Predictions of a model fitted to DFT (not simulated directly).

ML-HSE06 hybrid DFT predicts that C$_{10}$H$_{10}$Cl$_2$O$_3$ (P2$_1$, monoclinic) has an estimated band gap of 4.66 eV.

ML-HSE06 hybrid DFT gives AgPbCl3 (Cm) an estimated band gap of 3.65 eV.

ML-HSE06 hybrid DFT gives Ca5Mn2AlH12Cl5 (C2/m) an estimated band gap of 3.40 eV.

ML-HSE06 hybrid DFT gives C$_2$H$_6$N$_4$O$_4$PRb (Fdd2, orthorhombic) an estimated band gap of 6.89 eV.